- Mn2InGa2Fe2Ni (P3m1): ML-DFT (r2SCAN) ρλ along the worst axis 22 ×10⁻¹⁶ Ω m²
- lanthanum iron copper antimonide (La2Fe3CuSb4) (P-4m2): ML-DFT (r2SCAN) ρλ along the worst axis 65 ×10⁻¹⁶ Ω m²
- Ba-In-Ta-Al compound Ba2In3TaAl4 (P4/mmm): ML-DFT (r2SCAN) ρλ along the worst axis 94 ×10⁻¹⁶ Ω m²
- Fe3Pd12Zn (P4/mmm): ML-DFT (r2SCAN) ρλ along the worst axis 15 ×10⁻¹⁶ Ω m²